Estimated by a model fitted to DFT

CuGaS2(101) covered by Nb(110) by ML-predicted r2SCAN+rVV10 (remark: this method failed a lab check: work of separation) → work of separation 2.68 J/m²
cubic TaN(100) covered by Gd2BiO2(103) by ML-predicted r2SCAN+rVV10 → work of separation 1.58 J/m²
SrZn2P2(10-11) covered by AlGaN2(010) [wurtzite (10-10)] by ML-predicted r2SCAN+rVV10 → work of separation 0.99 J/m²
Tl(0001) covered by Bi(0001) by ML-predicted r2SCAN+rVV10 → work of separation 0.59 J/m²
TbHg(111) covered by Al(100) by ML-predicted r2SCAN+rVV10 → work of separation 2.16 J/m²
Fdd2 Y3Ge5(010) on Fm-3m CoSi2(110) by ML-predicted r2SCAN+rVV10 → work of separation 2.18 J/m²
Zr2Se(010) covered by Ni2B(110) by ML-predicted r2SCAN+rVV10 → work of separation 3.69 J/m²
Y3Ge5(001) covered by Ni3S2(10-11) by ML-predicted r2SCAN+rVV10 → work of separation 1.78 J/m²
interface between Hf(0001) and CrB-structured VB(101) by ML-predicted r2SCAN+rVV10 (remark: this method has passed no lab check, and failed one on pairs that react) → work of separation 4.56 J/m²
Ba4As2O(001) covered by W2B(001) by ML-predicted r2SCAN+rVV10 (remark: this method failed a lab check: work of separation) → work of separation 1.7 J/m²
P63/mmc Ti2GaC(0001) on Fm-3m DyH2(110) by ML-predicted r2SCAN+rVV10 → work of separation 2.31 J/m²
BaF2(111) covered by LiZn(111) by ML-predicted r2SCAN+rVV10 (remark: this method failed a lab check: work of separation) → work of separation 0.99 J/m²